ML-r2SCAN+rVV10 predicts that a Bi2Te2S(0001) (R-3m)/Ge(110) (Fd-3m) stack (remark: this method failed a lab check) has a work of separation of 0.44 J/m². ML-r2SCAN+rVV10 with HSE06 band edges predicts that 1L GeS/Al(110) (remark: this method failed a lab check) has an electron barrier of 0.88 eV. ML-r2SCAN gives CsUTaS6 (P312, no. 149) an electronic permittivity by r2SCAN of 6.17. ML-r2SCAN gives a neutral Te monovacancy in Ca4GeTe2 (Cc, no. 9) (Te-rich) a formation energy of 4.34 eV. ML-r2SCAN+rVV10 gives Sb34F26Se4 (P-1, no. 2) an electron effective mass of 0.77 electron masses. ML-r2SCAN+rVV10 gives KAl(IO3)4 (P-1) a hole mass of 4.4 m_e. ML-HSE06 + SOC gives MgS/In0.3125Al0.6875As0.5625Sb0.4375 on InP(001) (remark: this method failed a lab check) an electron barrier from the first layer into the second of -0.08 eV. ML-r2SCAN+rVV10 gives C10H7ClN4O7 (P-1, no. 2) a hole mass of 9.6 m_e. ML-HSE06 gives NiCu2Ir (P4mm, no. 99) an estimated band gap of 0.00 eV. ML-HSE06 gives Mg2TiSiO6 (R3, no. 146) a formation energy of -2.93 eV per atom. ML-HSE06 predicts that CaTi4Zn2BiN2 (Fd-3m, no. 227) has an estimated band gap of 0.00 eV. ML-HSE06 + SOC gives GaAs/Zn0.125Mg0.875S on ZnSe(001) (remark: this method failed a lab check) an electron barrier from the first layer into the second of 0.46 eV.